formula; symmetry; case; functional; remark; result
Bi2 Ir2 Te3; R3m; (11-20) face; ML-r2SCAN; -; workfunction 4.50 eV
Ga3 O14 Sc1 Sn4; Pmmn; -; ML-HSE06; -; predicted E_gap 3.36 eV
IrGa on c-BN(110); -; -; ML-r²SCAN with HSE06 band edges; this method failed a lab check; n-type Schottky barrier 2.85 eV
CuInSe2(101) [I-42d] with a MgPd(111) [Pm-3m] overlayer; -; -; ML-r²SCAN+rVV10 with HSE06 band edges; this method failed a lab check; n-type Schottky barrier -0.02 eV
lanthanum in nickel at 800 K; -; -; ML-r2SCAN; -; GB segregation free energy -2.19 eV
non-crystalline iron-hafnium-boron (69 at.% Fe, 4 at.% Hf and 27 at.% B); -; -; ML-r2SCAN; "a learned potential made the glass; the modulus is about 15% above a fully relaxed glass's"; Young modulus 189 GPa
Ta-La-Te-Zr-O glass (cation ratio Ta:La:Te:Zr = 48:32:11:9); -; -; ML-r²SCAN+rVV10; a learned potential made the glass; gravimetric density 6.96 g/cc
Au8 Mg1 Sn2; Immm; neutral magnesium vacancy defect, Mg-rich regime; ML-r2SCAN; -; energy of formation 1.72 eV
Br1 Eu3 H1 I6 Pu1 S1; P6_3mc; -; ML-r²SCAN+rVV10; -; incompressibility 23.3 GPa
La1 Te3 Zn1; P2_1/c; -; ML-r²SCAN+rVV10; -; incompressibility 39.8 GPa
Y2Mo4O15; P-1; (101) surface; ML-r2SCAN; -; E_vac − E_VBM 7.82 eV
Hf-La-Al-O glass (cation ratio Hf:La:Al = 58:31:11); -; -; ML-r2SCAN; a learned potential made the glass; static relative permittivity 20.0